# A fitted model's guesses for real and hypothetical materials (not first-principles results)

* C10H11CdClO8 in P-1: ML-HSE06 predicted E_gap with SO coupling 3.88 eV
* Mg1 N5 Y3 Zr1 in P-1, neutral vacant N site (Va_N): ML-r2SCAN net magnetic moment of the vacancy supercell relative to the pristine supercell -0.003 μB